Estimates, from a fitted model

# ML-estimated band gap [electron volts]; ML-estimated melting point [K]; ML-estimated nanoindentation hardness [HV]
Ag7P0.8Sb0.2S6: 1.55 1000 100
W0.9Rh2Mo0.1O6: 1.08 1800 1200
holmium europium scandium oxide Ho0.2Eu0.8ScO3: 3.62 2300 1100
Ge0.58TePb0.42: 0.47 830 90
Cu2Sn0.6Si0.4S3: 1.41 1100 320
Cs0.4Rb1.6NaScI6: 2.83 820 80
gadolinium samarium oxide GdSm3O6: 4.96 2500 743
lithium thallium molybdenum oxide LiTlMoO4: 3.67 920 200
KNb2.99Ta0.01Te2O12: 3.52 1300 506
Sr2Ag2ZrS5: 1.77 1500 190
zinc magnesium antimonide Zn0.75Mg0.25Sb: 0.63 890 260
Ba3CaTbSi4P9: 1.32 1600 560
ZnHg4S3O10: 3.50 820 250
Ba0.98Fe0.02Yb2Si3O10: 3.96 2000 1000
Na2Si0.67Sn0.33PbS4: 2.31 1000 150
MnZn6GeSe9: 2.27 1400 220
lanthanum vanadium manganese oxide La2V2MnO10: 2.16 1600 575
FeAl3(NdO3)4: 2.85 2000 1100
potassium magnesium nitride KMgN: 1.84 1200 430
Tl0.1Ag1.9ZnSi2Se6: 2.31 1000 250
Ba3TmB3Te9: 1.27 1200 190
hafnium manganese selenide Hf0.98Mn0.02Se2: 1.24 1700 180
praseodymium zinc zirconium oxide Pr2ZnZrO6 [P21/c]: 4.55 2100 900
Mn3Ce2Sb4S12: 1.06 1200 170